# Output of a DFT surrogate for possibly hypothetical materials

Crystal	Space group	Case	Functional	Remark	Result
Ca-Cu-Zn compound Ca2Cu7Zn	Pm-3	-	ML-r2SCAN meta-GGA	-	plasma frequency 4.76 eV
rubidium potassium rhodium oxide (Rb2K2RhO4)	P4/mmm	-	ML-HSE06 hybrid DFT	-	estimated band gap 2.53 eV
palladium(111) contact to 1L-SnS	-	-	ML-r2SCAN+rVV10 with HSE06 band edges	this method failed a lab check	electron barrier 0.94 eV
indium tantalum nitride (InTaN2)	I-42d	-	ML-r2SCAN+rVV10	-	formation energy -0.57 eV/atom
ruthenium(IV) sulfide (RuS2)	Pa-3	substitutional N on the S site	ML-HSE06 hybrid DFT	further charges may be stable	transition level above valence band (0/-1) 0.85 eV
V4Re2Si4O25	P-1	-	ML-HSE06 hybrid DFT	-	electronic permittivity 3.21
actinium sesquioxide (Ac2O3)	R-3c	(10-10) face	ML-r2SCAN+rVV10	-	ionization potential 3.81 eV
MgAl3HfN5	R3m	-	ML-r2SCAN meta-GGA	-	bulk modulus 201 GPa
cubic scandium antimonide (100)/orthorhombic distrontium silicide (100) Schottky contact	-	-	ML-r2SCAN+rVV10 with HSE06 band edges	this method failed a lab check	electron barrier 0.71 eV
Ga2Se5	Pnnm	(010) surface, from the bulk band edges	ML-HSE06 hybrid DFT	-	ionization potential 5.91 eV
melt-quenched amorphous AsS (atomic ratio As:S = 64:36)	-	-	ML-r2SCAN+rVV10	a learned potential made the glass	formation energy 0.02 eV/atom
calcium nickel tin oxide (Ca47NiSn16O16)	Fmm2	neutral O vacancy, O-rich	ML-r2SCAN meta-GGA	-	formation energy 6.72 eV
cubic sodium iodide (110) on top of cubic silicon(111), coincidence cell 3	-	-	ML-r2SCAN+rVV10 with HSE06 band edges	-	valence offset (film less substrate) -2.46 eV
Y5AsP4	Immm	-	ML-r2SCAN meta-GGA	-	estimated band gap 0.00 eV
Zr2Ge2Ir	I4/mmm	-	ML-r2SCAN meta-GGA	-	plasma frequency 3.56 eV
scandium platinum germanide (ScPtGe)	Pmm2	-	ML-r2SCAN, quasi-harmonic to first order	-	mean linear thermal expansion at 300 K by r2SCAN 10.4 10⁻⁶/K